Rough figures, taken from calculations and perturbed at random

Compound & Symmetry & System & Method & Remark & Result \\
\hline
zinc-blende BAs & - & vacancy-assisted diffusion of substitutional Ca on B sites, net charge -4 & approximate r2SCAN & The guest and the vacancy have formal charges of one sign, so they may repel, and be kept together only by the definition; The r2SCAN search in 216 sites also met a path whose top is at only about 3.2 eV & energy barrier for three-dimensional migration 3.35 eV \\
polar orthorhombic HfO2 & - & interstitial Cr (Cr_i) diffusion, triply positive, unpaired electrons: 3 & approximate r2SCAN & - & migration energy along [0 0 1] 3.16 eV \\
GeO2 & P42/mnm & Zr migration by the interstitial mechanism, rutile, charge +4 & approximate HSE06 & In r2SCAN a form with the displaced host atom further from the guest, or the host further rearranged, lies up to 0.6 eV below the lowest compact form & energy barrier for three-dimensional migration 1.83 eV \\